Output of a DFT surrogate for materials that may not exist (not first-principles results).

ruthenium(0001)/InGaSb₂(001) [zincblende (100)] / ML-r2SCAN+rVV10 / dipole-induced potential shift at the interface 1.0 eV
trigonal germanium dioxide (101̄0)/calcium hexafluoroplatinate (011̄2) / ML-r2SCAN+rVV10 / dipole-induced potential shift at the interface 0.8 eV
yttrium fluoride (010)/gallium arsenide (111)A, fit 2 / ML-r2SCAN+rVV10 / dipole-induced potential shift at the interface -0.3 eV
C2/m CuAl(10-1) on R-3m RbErO2(10-14) / ML-r2SCAN+rVV10 / dipole-induced potential shift at the interface 3.3 eV
aluminum phosphide (100)/beryllium oxide (101̄0) / ML-r2SCAN+rVV10 / dipole-induced potential shift at the interface 1.3 eV
Cmce LaOS(201) on P63/mmc AgAlO2(10-10) / ML-r2SCAN+rVV10 / dipole-induced potential shift at the interface -0.3 eV
I-43d Cu15Si4(100) on F-43m GaSb(111)B, fit 2 / ML-r2SCAN+rVV10 / dipole-induced potential shift at the interface -0.1 eV
NbRuSb(100)/titanium dioxide (100) (P4₂/mnm) / ML-r2SCAN+rVV10 / dipole-induced potential shift at the interface -1.3 eV